Estimates from a network trained on simulations for materials that may not exist (not calculations):

[ML-r2SCAN meta-GGA] PtPd₆Zn₂ [P1̄]: ΔEf = -0.29 eV/atom
[ML-r2SCAN+rVV10 with HSE06 band edges] Pd(111) on Al-ended LiAlO2(101) (γ-LiAlO2 structure): electron Schottky barrier = 3.74 eV
[an ML model of a dielectric-dependent hybrid+SOC] Sr₀.₅Ca₀.₅Hf₀.₇₅Sn₀.₂₅O₃/PbHfO₃ heterojunction (substrate: PrScO₃(001)) (remark: this method failed a lab check): barrier height for electrons going from Sr₀.₅Ca₀.₅Hf₀.₇₅Sn₀.₂₅O₃ to PbHfO₃ = -1.90 eV
[ML-r2SCAN+rVV10] bismuth-II, single niobium impurity atom: enthalpy of solution from the pure element = 2.03 eV
[ML-r2SCAN meta-GGA] Al₂AgTeAuSe(001) surface [C2/m]: ΔE_ads(CH₃) at the r²SCAN level = 0.96 eV
[ML-r2SCAN with HSE06 band edges] ScAg/GaAs(110) (remark: this method failed a lab check): electron Schottky barrier = 0.42 eV
[ML-HSE06+SOC] HgₓZn₁₋ₓSe (x = 0.1875)/AlAs₁₋ₓPₓ (x = 0.1875) heterojunction (substrate: InP(001)) (remark: this method failed a lab check): barrier height for holes going from Hg₀.₁₈₇₅Zn₀.₈₁₂₅Se to AlAs₀.₈₁₂₅P₀.₁₈₇₅ = -0.24 eV
[ML-r2SCAN+rVV10] C₁₀H₆CdN₁₂ [I4₁/amd]: isotope-pure κph at T = 300 K, averaged over directions (BTE, r2SCAN) = 1.25 W/mK
[ML-r2SCAN meta-GGA] LaMoC₂ [Pnma]: free-carrier plasma frequency = 3.01 eV
[ML-PBEsol+SOC] lead diselenide [I4/mcm]: electron-phonon resistivity at 300 K = 72 μΩ cm
[ML-r2SCAN meta-GGA] TlAgPbF₆ [P4₂nm] (remark: without LO-TO splitting): highest-frequency Γ mode without LO–TO splitting = 449 cm-1
[ML-r2SCAN meta-GGA] Sc₁₂RhIn₃ [P4/mmm]: free-carrier plasma frequency = 1.86 eV
[ML-r2SCAN, quasi-harmonic to first order] Hf2Er2Mg2InAl [P-4m2]: mean linear thermal expansion coefficient at 300 K from r2SCAN = 10.7 ppm/°C
[ML-r2SCAN+rVV10] AgAlHgSiTe₄ [I4̄]: isotope-pure κph at T = 300 K, averaged over directions (BTE, r2SCAN) = 0.68 W/mK
[ML-r2SCANh] Al₄Ge₃PbS₁₄ [P2₁/c]: ε∞ = 5.00
[ML-r2SCAN meta-GGA] Ti₂FeGa₃ [P6₃/mmc], interchange of one Ga atom and one Fe atom, charge: 0: total energy change on exchanging the positions of two nearby atoms = 0.68 eV
[ML-r2SCAN meta-GGA] BaBiO(BO3) [C2/m]: hole effective mass = 3.4 mₑ
[ML-HSE06 hybrid DFT] Bi₂Te₂S [R3̄m], S-on-Bi antisite defect (S_Bi) (remark: further charges may be stable): trap level Et − Ev (+/0) = 0.29 eV
[ML-r2SCAN with HSE06 band edges] CdGeAs2 [I-42d], Au on Ge's site (remark: further charges may be stable): trap level Et − Ev (0/-) = 0.23 eV
[ML-r2SCAN+rVV10] Na2Ag3Sn3Br11 [P-1]: hole effective mass = 1.82 mₑ
[ML-r2SCAN+U] inverse spinel magnesium aluminate(110) surface [P4₁22]: surface formation energy = 1.67 J/m2
[ML-r2SCAN and r2SCAN+rVV10] As₄GeSe₇ [P3̄m1]: static dielectric constant = 204
[ML-r2SCAN meta-GGA] Ti₂Fe₂RhIrAl₂ [P4̄m2]: electron band mass = 0.93 mₑ
[ML-HSE06 hybrid DFT] Na₆TaH₈ [Fm3̄m]: predicted band gap = 0.13 eV